Rough figures, taken from calculations and perturbed at random

## monoclinic HfO2 [P21/c], C on O's site next to W on Hf's site
approximate HSE06 hybrid DFT results
remark: some electrons of C_O–W_Hf(-4) may be the host's own; C_O–W_Hf can rearrange into a lower defect
binding energy (positive if they attract) (C_O(-2) + W_Hf(-1) + e⁻ → C_O–W_Hf(-4)): 0.19 eV

## InGaZnO4 [P2/m], Zn_Ga-Si_Ga, an ordered alloy
approximate HSE06 hybrid DFT results
binding energy (positive if they attract) (between neutral defects): 2.79 eV

## cuprite Cu2O, V_O-Mg_Cu
approximate HSE06 hybrid DFT results
remark: Mg_Cu–v_O(0) has rearranged away from the named sites
binding energy (positive if they attract) (Mg_Cu(0) + v_O(0) → Mg_Cu–v_O(0)): 0.49 eV

## HfZrO4 [Pc], Si_Hf-Al_Zr, an ordered alloy
approximate HSE06 hybrid DFT results
binding energy (positive if they attract) (Al_Zr(-1) + Si_Hf(0) → Al_Zr–Si_Hf(-1)): 0.29 eV

## α-quartz SiO2 [P3221], N_O-N_O
approximate HSE06 hybrid DFT results
binding energy (positive if they attract) (N_O(-1) + N_O(0) → N_O–N_O(-1)): 0.07 eV

## CaF2 [Fm-3m], Br_i migration, fluorite-type, -1 charge state
approximate HSE06 hybrid DFT results
migration barrier (within the (1 1 1) plane): 0.7 eV

## sapphire (Al2O3), Cu_i-Mg_Al
approximate HSE06 hybrid DFT results
remark: Mg_Al–Cu_i can rearrange into a lower defect
binding energy (positive if they attract) (Fermi level at mid-gap): 0.36 eV

## beta-Ga2O3 [C2/m], Ge on Ga's site next to a vacancy of Ga
approximate HSE06 hybrid DFT results
remark: v_Ga can rearrange into a lower defect
binding energy (positive if they attract) (between neutral defects): 3.61 eV

## HfSiO4 [I41/amd], Pd migration by the interstitial mechanism, zircon-type, charge +2
approximate HSE06 hybrid DFT results
migration barrier (along [0 0 1]): 0.68 eV

## In2O3 [Ia-3], H migration by the interstitial mechanism, bixbyite, charge +1
approximate r2SCAN meta-GGA results
migration barrier (in all three dimensions): 0.47 eV

## wurtzite ZnO [P63mc], S_O-Cu_Zn
approximate HSE06 hybrid DFT results
remark: Cu_Zn–S_O can rearrange into a lower defect
transition level above valence band (+2/+1): 0.11 eV

## alpha-quartz GeO2, P_Ge-Al_Ge
approximate HSE06 hybrid DFT results
binding energy (positive if they attract) (Fermi level at the host's own trapped hole's level): 0.11 eV

## 2H-WSe2 [P63/mmc], Cl on Se's site next to Cl on Se's site
approximate HSE06 hybrid DFT results
binding energy (positive if they attract) (Cl_Se(0) + Cl_Se(0) → Cl_Se–Cl_Se(0)): 0.68 eV

## wurtzite GaN [P63mc], Al on Ga's site next to Li on Ga's site
approximate HSE06 hybrid DFT results
binding energy (positive if they attract) (between neutral defects): 0.01 eV

## monoclinic ZrO2 [P21/c], N_O-Ca_Zr
approximate HSE06 hybrid DFT results
remark: the host may rearrange around Ca_Zr–N_O(0)
transition level above valence band (+1/0): 2.75 eV

## MgO [Fm-3m], V_Mg-V_Mg
approximate HSE06 hybrid DFT results
remark: v_Mg–v_Mg(-4) may not be converged
transition level above valence band (-3/-4): 2.1 eV